{"compound": "Ba2Y(BO3)2I", "space_group": "Pc", "system": "at 300 K", "method": "ML-DFT-r2SCAN", "lattice thermal conductivity without isotope scattering [W m⁻¹ K⁻¹]": 1.06}
{"compound": "scandium iron oxide (ScFeO3)", "space_group": "#62", "system": "at 300 K", "method": "ML-r2SCAN+U", "lattice thermal conductivity without isotope scattering [W m⁻¹ K⁻¹]": 4.1}
{"compound": "SrCe2PN5", "space_group": "I4/mcm", "method": "ML-DFT-r2SCAN", "κL (avg., isotopically pure, 300 K, r2SCAN-BTE) [W m⁻¹ K⁻¹]": 5.1}
{"compound": "cadmium phosphide (Cd7P10)", "space_group": "#164", "system": "at 300 K", "method": "ML-r2SCAN+rVV10", "lattice thermal conductivity without isotope scattering [W m⁻¹ K⁻¹]": 1.30}
{"compound": "lanthanum scandium vanadium oxide (LaScVO3)", "space_group": "#166", "system": "at 300 K", "method": "ML-r2SCAN+U", "lattice thermal conductivity without isotope scattering [W m⁻¹ K⁻¹]": 10.3}
{"compound": "arsenious sulfide", "space_group": "#14", "system": "temperature: 300", "method": "ML-r2SCAN+rVV10", "κL (avg., isotopically pure, 300 K, r2SCAN-BTE) [W m⁻¹ K⁻¹]": 3.23}
{"compound": "AlSiAs", "space_group": "#31", "system": "temperature: 300", "method": "ML-DFT-r2SCAN", "κL (avg., isotopically pure, 300 K, r2SCAN-BTE) [W m⁻¹ K⁻¹]": 59}
{"compound": "Mg2HgSnSeS3", "space_group": "#47", "system": "at 300 K", "method": "ML-DFT-r2SCAN", "lattice thermal conductivity without isotope scattering [W m⁻¹ K⁻¹]": 1.51}
{"compound": "Ba2Ti2Si3GeO14", "space_group": "#9", "system": "at 300 K", "method": "ML-DFT-r2SCAN", "lattice thermal conductivity without isotope scattering [W m⁻¹ K⁻¹]": 2.94}
{"compound": "Ba2SiTe2S2", "space_group": "#11", "system": "at 300 K", "method": "ML-r2SCAN+rVV10", "lattice thermal conductivity without isotope scattering [W m⁻¹ K⁻¹]": 1.33}
{"compound": "mercury gallium telluride (HgGa2Te3)", "space_group": "#9", "method": "ML-DFT-r2SCAN", "κL (avg., isotopically pure, 300 K, r2SCAN-BTE) [W m⁻¹ K⁻¹]": 1.12}
{"compound": "Ca2GeO2S2", "space_group": "#11", "system": "at 300 K", "method": "ML-DFT-r2SCAN", "lattice thermal conductivity without isotope scattering [W m⁻¹ K⁻¹]": 2.41}
{"compound": "LiSiO2", "space_group": "#12", "system": "at 300 K", "method": "ML-r2SCAN+U", "lattice thermal conductivity without isotope scattering [W m⁻¹ K⁻¹]": 7.2}
{"compound": "Ba3AlRhC3N4", "space_group": "#139", "method": "ML-DFT-r2SCAN", "κL (avg., isotopically pure, 300 K, r2SCAN-BTE) [W m⁻¹ K⁻¹]": 2.80}
{"compound": "SrBiGaTiO6", "space_group": "#7", "system": "at 300 K", "method": "ML-r2SCAN+U", "lattice thermal conductivity without isotope scattering [W m⁻¹ K⁻¹]": 2.16}
{"compound": "NP2", "space_group": "P21/c", "method": "ML-DFT-r2SCAN", "κL (avg., isotopically pure, 300 K, r2SCAN-BTE) [W m⁻¹ K⁻¹]": 15.4}
{"compound": "Li2PbThTe4", "space_group": "P2/m", "system": "at 300 K", "method": "ML-DFT-r2SCAN", "lattice thermal conductivity without isotope scattering [W m⁻¹ K⁻¹]": 0.83}
{"compound": "cesium silver lanthanum chloride (Cs2AgLaCl6)", "space_group": "#2", "system": "at 300 K", "method": "ML-r2SCAN+rVV10", "lattice thermal conductivity without isotope scattering [W m⁻¹ K⁻¹]": 0.34}
{"compound": "NaSr3InSnAs2", "space_group": "#2", "system": "temperature: 300", "method": "ML-r2SCAN+rVV10", "κL (avg., isotopically pure, 300 K, r2SCAN-BTE) [W m⁻¹ K⁻¹]": 1.12}
{"compound": "silver orthovanadate", "space_group": "#19", "method": "ML-DFT-r2SCAN", "κL (avg., isotopically pure, 300 K, r2SCAN-BTE) [W m⁻¹ K⁻¹]": 0.84}
{"compound": "platinum titanium sulfide (PtTi2S6)", "space_group": "#2", "system": "at 300 K", "method": "ML-r2SCAN+rVV10", "lattice thermal conductivity without isotope scattering [W m⁻¹ K⁻¹]": 10.2}
{"compound": "Ba3Sc2IrO9", "space_group": "C2", "system": "temperature: 300", "method": "ML-DFT-r2SCAN", "κL (avg., isotopically pure, 300 K, r2SCAN-BTE) [W m⁻¹ K⁻¹]": 4.1}
{"compound": "Ba3Co3(SbO6)(VO4)2", "space_group": "#1", "system": "at 300 K", "method": "ML-r2SCAN+U", "lattice thermal conductivity without isotope scattering [W m⁻¹ K⁻¹]": 1.44}
{"compound": "BeB2C2", "space_group": "Cc", "system": "at 300 K", "method": "ML-DFT-r2SCAN", "lattice thermal conductivity without isotope scattering [W m⁻¹ K⁻¹]": 111}
{"compound": "strontium yttrium oxide (Sr2Y2O5)", "space_group": "#12", "system": "at 300 K", "method": "ML-DFT-r2SCAN", "lattice thermal conductivity without isotope scattering [W m⁻¹ K⁻¹]": 7.1}
{"compound": "LiZnGaGeP2O2", "space_group": "#81", "method": "ML-DFT-r2SCAN", "κL (avg., isotopically pure, 300 K, r2SCAN-BTE) [W m⁻¹ K⁻¹]": 18.4}
{"compound": "cadmium hydride (CdH2)", "space_group": "#92", "method": "ML-DFT-r2SCAN", "κL (avg., isotopically pure, 300 K, r2SCAN-BTE) [W m⁻¹ K⁻¹]": 4.6}
{"compound": "barium copper tungsten oxide (Ba2CuWO6)", "space_group": "#139", "system": "at 300 K", "method": "ML-DFT-r2SCAN", "lattice thermal conductivity without isotope scattering [W m⁻¹ K⁻¹]": 4.9}
{"compound": "TaGa14CuBN17", "space_group": "#63", "system": "at 300 K", "method": "ML-DFT-r2SCAN", "lattice thermal conductivity without isotope scattering [W m⁻¹ K⁻¹]": 24.5}
{"compound": "nickel cyanamide", "space_group": "#122", "system": "at 300 K", "method": "ML-DFT-r2SCAN", "lattice thermal conductivity without isotope scattering [W m⁻¹ K⁻¹]": 8.4}
{"compound": "Cu2CdGeSe2S2", "space_group": "#5", "method": "ML-DFT-r2SCAN", "κL (avg., isotopically pure, 300 K, r2SCAN-BTE) [W m⁻¹ K⁻¹]": 3.8}
{"compound": "Ca2ScAsO6", "space_group": "#127", "system": "at 300 K", "method": "ML-DFT-r2SCAN", "lattice thermal conductivity without isotope scattering [W m⁻¹ K⁻¹]": 5.6}